Learned estimates of DFT results for materials that may not exist:

With ML-r2SCAN+rVV10, we obtain for monoclinic Ac2 O4 Si1 Sr3 (C2, monoclinic) a direction-averaged phonon thermal conductivity of the isotopically pure crystal at 300 K from the Boltzmann transport equation with r2SCAN of 2.23 W/m·K.
With ML-DFT (r2SCAN), we obtain for rhombohedral Hg1 Mg4 Te4 (R3m, rhombohedral) (temperature: 300) a direction-averaged phonon thermal conductivity of the isotopically pure crystal at 300 K from the Boltzmann transport equation with r2SCAN of 3.04 W/m·K.
Calculations on K2VPN4 (I-4) with ML-DFT (r2SCAN) yield a direction-averaged phonon thermal conductivity of the isotopically pure crystal at 300 K from the Boltzmann transport equation with r2SCAN of 5.5 W/m·K.
Calculations on triclinic Ni19 O20 Os1 (P1̄, triclinic) (at 300 K) with ML-r2SCAN+U yield a lattice contribution to thermal conductivity in the isotopically pure limit of 12.2 W/m·K.
With ML-DFT (r2SCAN), we obtain for monoclinic Ag1 Mg1 O4 P1 (P2₁/c, monoclinic) (at 300 K) a lattice contribution to thermal conductivity in the isotopically pure limit of 1.59 W/m·K.
With ML-DFT (r2SCAN), we obtain for trigonal Ca6 O9 Y2 (P3̄1m, trigonal) a direction-averaged phonon thermal conductivity of the isotopically pure crystal at 300 K from the Boltzmann transport equation with r2SCAN of 6.8 W/m·K.
Calculations on orthorhombic Ca2 Hg1 S1 Se2 (Cmc2₁, orthorhombic) with ML-r2SCAN+rVV10 yield a direction-averaged phonon thermal conductivity of the isotopically pure crystal at 300 K from the Boltzmann transport equation with r2SCAN of 1.03 W/m·K.
With ML-r2SCAN+U, we obtain for orthorhombic Ce1 F6 V1 (Fmm2, orthorhombic) (at 300 K) a lattice contribution to thermal conductivity in the isotopically pure limit of 2.27 W/m·K.